Surrogate-model predictions

Calculations on the lanthanum–manganese complex (La(Hf)–Mn(i)) in monoclinic HfO2 with ML-estimated HSE06 yield a binding energy (positive if they attract) (La_Hf(-1) + Mn_i(+3) → La_Hf–Mn_i(+2)) of 1.07 eV.

Calculations on the germanium–titanium complex (Ge(Si)–Ti(Si)) in 3C-SiC [F-43m, No. 216] with ML-HSE06 yield a binding energy (positive if they attract) (Ge_Si(0) + Ti_Si(0) → Ge_Si–Ti_Si(0)) of -0.06 eV.

With estimated r²SCAN, we obtain for niobium diffusing interstitially in monoclinic ZrO2 [P2_1/c, No. 14] (singly positive) a migration barrier of 2.64 eV.

Calculations on tin diffusing interstitially in θ-Al2O3 [C2/m, No. 12] (doubly positive) with ML-r²SCAN yield a migration barrier of 1.23 eV.